However they are worded, all statements below give machine-learned estimates of the named method's results, not calculations or measurements. Some random noise has been added.

If estimated r2SCAN+rVV10 is used for the Sc(0001)/CrB-type VB(111) stack with a sheet density of 8.0e14 S atoms per cm² between the layers (remark: this method has passed no lab check, and failed one on pairs that react), the resulting work of separation (relaxed separated slabs minus the joined interface, per unit area, with the impurity on its preferred side) is 1.02 J/m2.
As for an interface holding an amount of P equivalent to 0.71 ML between Cr(110) and HfO2(-111) (baddeleyite structure) (remark: not checked against measurements), the work of separation with estimated r2SCAN comes out at 0.70 J/m2.
Within the estimated r2SCAN approximation, the relaxed interfacial work of separation for TiN(001) deposited over P at 2.6 atoms per nm² on TaN(001) (rock salt structure) (remark: not checked against measurements) takes the value 0.5 J/m².
Our estimated r2SCAN+rVV10 estimate of the relaxed adhesion energy (work per area to split the interface, minimized over which surface keeps the impurity) for V(110) bonded to paratellurite-type TeO2(101) with 12.8 atoms of Mn per square nanometre in between (remark: this method failed a lab check: a work of adhesion's change between two substrates) is about 3.5 J/m2.
Our estimated r2SCAN+rVV10 estimate of the work of adhesion (energy per area to part the interface into relaxed surfaces, leaving the impurity where the energy is lower) for a layer of Ru(0001) on a substrate of SiO2(101) (α-cristobalite structure) with 7.3 C atoms per square nanometre sandwiched between them (remark: this method failed a lab check: a work of adhesion's change between two substrates) is 0.41 J/m2.
Method: estimated r2SCAN+rVV10; property: work of separation (relaxed, with the impurity staying on whichever surface gives the lower energy); structure: Pt(111)/rock salt-type MgO(110) with 4.6 atoms/nm² of N between film and substrate (remark: this method failed a lab check: a work of adhesion's change between two substrates); value: 1.5 J/m2.
Estimated work of separation (relaxed separated slabs minus the joined interface, per unit area, with the impurity on its preferred side) for the Sn(100)/rock salt-type TaN(001) interface with an amount of B equivalent to 0.80 ML (remark: this method has passed no lab check, and failed one on pairs that react) (estimated r2SCAN+rVV10): about 1.8 J/m².
For the Ag(111)/Al-ended 211 MAX-type Ti2AlC(0001) interface with 7.8 atoms of Si per square nanometre (remark: not checked against measurements), the estimated r2SCAN relaxed work of separation is 1.5 J/m².
Entry for Ti(0001) bonded to Ga-ended 211 MAX-type Ti2GaC(0001) with 3.5e14 Mg atoms per square centimetre in between (remark: not checked against measurements): estimated r2SCAN relaxed adhesion energy (work per area to split the interface, minimized over which surface keeps the impurity) = 3.0 J/m2.
Within estimated r2SCAN, the relaxed interfacial work of separation for Ru(0001) on Si-ended La2SiO5(010) (X1 oxyorthosilicate structure) with an amount of O equivalent to 0.10 ML trapped beneath the film (remark: not checked against measurements) comes to 0.8 J/m2.
For the Ti(0001)/ZnF2(100) (rutile structure) interface with 6.8 atoms/nm² of Zr (remark: not checked against measurements), we find the estimated r2SCAN film-substrate work of separation (including relaxation, with the impurity remaining on the surface where it is more stable) to be 2.1 J/m2.
The value we adopt for the estimated r2SCAN+rVV10 separation energy per unit area (after relaxation, impurity kept on the side that minimizes the energy) of Sn(100) on β-YF3-type YF3(010) with 0.92 ML of Cl trapped beneath the film (remark: this method failed a lab check: a work of adhesion's change between two substrates) is 0.2 J/m².
System: W(110) on S-ended Ti2SC(0001) (211 MAX structure) with an amount of Mn equivalent to 0.75 ML trapped beneath the film (remark: not checked against measurements); functional: estimated r2SCAN; relaxed separation energy per unit area: 2.8 J/m2.
Applied to the Sb(0001)/SrF2(111) (fluorite structure) stack with N at 3.1 atoms per nm² between the layers (remark: not checked against measurements), estimated r2SCAN gives the interfacial work of separation as 0.1 J/m².
For Re(0001) in contact with Pb-ended PbTiO3(100) (tetragonal perovskite structure) across an interface containing Mg at an areal density of 6.9 nm^-2 (remark: not checked against measurements), we find the estimated r2SCAN work of separation after relaxation to be 1.5 J/m2.
